Machine-learning estimates (not first-principles results)

We ran ML-DFT-r2SCAN on a Ce4 Cl3 N1 Se3(100) slab in Cmc2₁, #36 and found that its E_surf is 0.38 J m-2. When Fe1 Pt1 Sc2 in P4/mmm, #123 is calculated with ML-DFT-r2SCAN, the Drude plasma energy ħΩ_p is 4.77 eV. When Ac3 Cu9 Na1 Pd9 in I4/mmm, #139 is calculated with ML-DFT-r2SCAN, the Drude plasma energy ħΩ_p is 3.57 eV. When Pr3Si2B15 in Imm2 is calculated with ML-DFT-r2SCAN, the formation enthalpy is -0.45 eV atom⁻¹. We ran ML-DFT-HSE06 on a nitrogen dopant on a selenium site in ordered Mg₀.₂₅Cd₀.₇₅Se in P-43m, #215 (remark: further charges may be stable) and found that its (0/-1) charge transition level above the VBM is 0.32 eV. We ran ML-r2SCAN+rVV10 on a-Si–Mg–Ta–O (26.5 at.% Si, 3.7 at.% Mg, 3.7 at.% Ta and 66 at.% O) (remark: a learned potential made the glass) and found that its per-atom formation energy is -2.96 eV atom⁻¹. We ran ML-r2SCAN+rVV10 on BaI₂(001)/AgAlS₂(101) (remark: this method failed a lab check) and found that its W_sep is 0.54 J m-2. We ran ML-r2SCAN+rVV10 with HSE06 band edges on the Rb₂TeCl₆(110)/Ba₂ZnAs₂(010) heterointerface and found that its valence-band edge of Rb₂TeCl₆ above that of Ba₂ZnAs₂ is -2.52 eV. When Mn3MoO5 in P21/c is calculated with ML-DFT-r2SCAN, the estimated VBM–CBM gap is 0.58 eV. When CuSr8Hg6MoTe16 in Cm is calculated with ML-DFT-HSE06, the estimated VBM–CBM gap is 0.52 eV. We ran ML-DFT-r2SCAN on ZrTiO2 in P-6 and found that its bulk modulus K is 211 GPa. When V6Rh5Pd in P2/m is calculated with ML-DFT-r2SCAN, the electrical resistivity at 300 K is 44.1 μΩ-cm.